Estimates, from a fitted model

Columns: ML-estimated band-gap energy [electronvolts]; ML-estimated formation energy [eV/atom]
Bi2SeCl2O11, 4.30 -0.57
AlCdGaS4, 3.70 -1.05
C7H3Br2F2I0.9Cl0.1N3, 2.60 -0.09
Rb2NbAgTe4 [Fddd], 1.41 -0.69
CrSbS4, 1.01 -0.51
Lu2TiZnO6, 3.55 -3.28
Cu2HgGeTe3La, 0.64 -0.56
K2SeS4, 2.27 -0.71
BaCuO2, 1.38 -1.87
SnSb0.2Bi1.8Te4 [R-3m], 0.22 -0.25
BaLuO3, 3.42 -3.30
Sc4ZnTe3Se4, 0.83 -1.53
Na3La6ClO10, 4.75 -3.26
Si0.4Ge0.6O2, 6.32 -2.42
K2CdCl4, 5.09 -1.91
Sr6ZrSe8, 2.33 -2.14
Zn0.7S0.9Ga0.1P0.3, 2.43 -0.79
In1.8Y0.2O3, 3.76 -2.10
RbIn2Al3S6, 2.68 -1.16
Mo0.5Te0.5O2, 2.73 -1.56
HoAl0.03As0.97O4, 5.74 -2.73
Ni0.49O6Sr2TeZn0.51, 3.82 -2.28
I6PtTl4, 1.55 -0.51
Al1.9Fe0.1O3, 4.67 -3.37